Estimated by a model fitted to DFT

fcc Cu(110)/B2 TiRe(111) interface
functional: surrogate r²SCAN+rVV10
W_sep: 4.06 J/m^2

ZrSi2-type HfGe2(010)/orthorhombic Ca2Si(001) interface
functional: surrogate r²SCAN+rVV10
remark: this method failed a lab check: work of separation
W_sep: 1.64 J/m^2

N-terminated Ta2N(−12−11)–V(110) interface
functional: surrogate r²SCAN+rVV10
remark: this method has passed no lab check, and failed one on pairs that react
W_sep: 4.73 J/m^2

Pt(111) on Sr-ended SrMoO3(001) (cubic perovskite structure)
functional: surrogate r²SCAN+rVV10
remark: this method has passed no lab check, and failed one on pairs that react
W_sep: 1.99 J/m^2

BaO-terminated BaSnO3(001)–Sc(0001) interface
functional: surrogate r²SCAN+rVV10
remark: this method failed a lab check: a work of adhesion's change between two substrates
W_sep: 1.5 J/m^2

tetragonal TaP(101)/tetragonal MnF2(101) interface
functional: surrogate r²SCAN+rVV10
remark: this method failed a lab check: work of separation
W_sep: 1.22 J/m^2

cubic Ir(111)/hexagonal YB2(10-11) interface
functional: surrogate r²SCAN+rVV10
W_sep: 4.31 J/m^2

tetragonal CuAl2(101)/trigonal Ag2BaS2(0001) interface
functional: surrogate r²SCAN+rVV10
remark: this method failed a lab check: work of separation
W_sep: 1.31 J/m^2

Cmce CoGe2(111) on P-6m2 TaN(10-10)
functional: surrogate r²SCAN+rVV10
W_sep: 1.41 J/m^2

tetragonal Y2Ge2O7(001)/cubic InSb(110) interface
functional: surrogate r²SCAN+rVV10
W_sep: 0.77 J/m^2

Fm-3m DyH2(111) on Cmcm Fe3Al2Si4(001)
functional: surrogate r²SCAN+rVV10
W_sep: 2.45 J/m^2

monoclinic ScAl3N4(010) [wurtzite (11-20)]/orthorhombic LaInO3(110) interface
functional: surrogate r²SCAN+rVV10
W_sep: 2.35 J/m^2

B-terminated TaB2(0001)–Ce(111) interface
functional: surrogate r²SCAN+rVV10
remark: this method has passed no lab check, and failed one on pairs that react
W_sep: 4.81 J/m^2

cubic Ni3Ge(111)/trigonal CaCd2As2(0001) interface
functional: surrogate r²SCAN+rVV10
remark: this method failed a lab check: work of separation
W_sep: 1.61 J/m^2

CsCl-type ThTe(111)/β-Mo2N(101) interface
functional: surrogate r²SCAN+rVV10
W_sep: 3.28 J/m^2

scheelite CaWO4(101)/orthorhombic TcP3(100) interface
functional: surrogate r²SCAN+rVV10
W_sep: 0.43 J/m^2

tetragonal CoPt(100)/tetragonal FeNi(001) interface
functional: surrogate r²SCAN+rVV10
W_sep: 5.32 J/m^2

P63/mmc Co(10-11) on P-3m1 BaMg2Bi2(10-11)
functional: surrogate r²SCAN+rVV10
remark: this method failed a lab check: work of separation
W_sep: 1.5 J/m^2

cubic ZrRh3(110)/perovskite GdGaO3(100) interface
functional: surrogate r²SCAN+rVV10
remark: this method failed a lab check: work of separation
W_sep: 2.4 J/m^2

tetragonal FePt(001)/cubic TaN(100) interface
functional: surrogate r²SCAN+rVV10
W_sep: 3.39 J/m^2

fcc Co(111)/cubic ZrO2(111) interface
functional: surrogate r²SCAN+rVV10
remark: this method failed a lab check: work of separation
W_sep: 1.19 J/m^2

La(111) on ZnGa2O4(001) (spinel structure)
functional: surrogate r²SCAN+rVV10
remark: this method failed a lab check: a work of adhesion's change between two substrates
W_sep: 2.02 J/m^2

cubic AcH2(110)/ferroelectric orthorhombic ZrO2(110) interface
functional: surrogate r²SCAN+rVV10
remark: this method failed a lab check: work of separation
W_sep: 1.47 J/m^2

cubic LaH2(110)/rhombohedral BiFeO3(11-20) interface
functional: surrogate r²SCAN+rVV10
remark: this method failed a lab check: work of separation
W_sep: 3.13 J/m^2

hexagonal LaCu2(10-10)/α-SrUO4(01-12) interface
functional: surrogate r²SCAN+rVV10
remark: this method failed a lab check: work of separation
W_sep: 2.06 J/m^2

Fm-3m Ag(100) on R32 Ga7Te10(01-12)
functional: surrogate r²SCAN+rVV10
remark: this method failed a lab check: work of separation
W_sep: 1.03 J/m^2

Fm-3m Pd(111) on Pm-3n Nb3Pt(110)
functional: surrogate r²SCAN+rVV10
W_sep: 5.05 J/m^2

cubic Nb3Al2C(110)/tetragonal InGaP2(100) [zincblende (110)] interface
functional: surrogate r²SCAN+rVV10
remark: this method failed a lab check: work of separation
W_sep: 2.12 J/m^2

cubic CoSi2(111)/monoclinic Hf2Te(001) interface
functional: surrogate r²SCAN+rVV10
W_sep: 1.57 J/m^2

orthorhombic FeAl6(100)/bcc Cs(110) interface
functional: surrogate r²SCAN+rVV10
W_sep: 0.83 J/m^2

orthorhombic Ba2ZnAs2(010)/monazite NdPO4(001) interface
functional: surrogate r²SCAN+rVV10
W_sep: 0.87 J/m^2

bcc Na(110)/orthorhombic SrHfO3(010) interface
functional: surrogate r²SCAN+rVV10
remark: this method failed a lab check: work of separation
W_sep: 0.75 J/m^2